These calculated values have been blurred a little, so none is exact

compound, symmetry, case, method, remark, result
baddeleyite (zirconium dioxide), -, nearest-neighbor La_{Zr}–F_{O} pair, approximate hybrid DFT (HSE06), -, Eb for EF at the CBM (energy cost of separating the pair) -0.04 eV
alpha-quartz silicon dioxide, -, nearest-neighbor Hᵢ–As_{Si} pair, approximate hybrid DFT (HSE06), As_Si–H_i(+2) is lower with its parts further apart, Eb for EF at the VBM (energy cost of separating the pair) -1.27 eV
2H-tungsten diselenide, -, nearest-neighbor V_{Se}–O_{Se} pair, approximate hybrid DFT (HSE06), -, Eb for O_{Se}⁰ + V_{Se}⁻¹ -> (O_{Se}-V_{Se})⁻¹ (energy cost of separating the pair) 0.4 eV
beta-silicon nitride, -, nearest-neighbor B_{Si}–Al_{Si} pair, approximate hybrid DFT (HSE06), -, Eb for EF at the CBM (energy cost of separating the pair) -0.96 eV
4H-SiC, P63mc, Ga on Si's site next to O on C's site, approximate hybrid DFT (HSE06), -, Eb for EF at the CBM (energy cost of separating the pair) 0.57 eV
gallium(III) arsenide, -, nearest-neighbor Si_{Ga}–In_{Ga} pair, approximate hybrid DFT (HSE06), -, Eb for neutral defects (energy cost of separating the pair) -0.1 eV
gallium(III) nitride, -, nearest-neighbor O_{N}–Mn_{Ga} pair, approximate hybrid DFT (HSE06), -, Eb for Mn_{Ga}⁻¹ + O_{N}⁺¹ -> (Mn_{Ga}-O_{N})⁰ (energy cost of separating the pair) 1.3 eV
m-hafnia, -, nearest-neighbor Ta_{Hf}–Si_{Hf} pair, approximate hybrid DFT (HSE06), -, Eb for Si_{Hf}⁰ + Ta_{Hf}⁺¹ -> (Si_{Hf}-Ta_{Hf})⁺¹ (energy cost of separating the pair) 0.65 eV
BN, F-43m, O on N's site next to S on N's site, approximate hybrid DFT (HSE06), -, Eb for O_{N}⁺¹ + S_{N}⁺¹ -> (O_{N}-S_{N})⁺² (energy cost of separating the pair) -0.96 eV
IGZO, #10, "nearest-neighbor Li_{Zn}–F_{O} pair, an ordered alloy", approximate hybrid DFT (HSE06), -, Eb for EF at the CBM (energy cost of separating the pair) 0.64 eV
alpha-Al2O3, R-3c, Si on Al's site next to a vacancy of O, approximate hybrid DFT (HSE06), Si_Al–v_O can rearrange into a lower defect, Eb for Si_{Al}⁻¹ + V_{O}⁰ -> (Si_{Al}-V_{O})⁻¹ (energy cost of separating the pair) 1.57 eV
monoclinic gallium(III) oxide, -, nearest-neighbor Zr_{Ga}–In_{Ga} pair, approximate hybrid DFT (HSE06), -, Eb for Fermi level at the host's own trapped hole's level (energy cost of separating the pair) -0.06 eV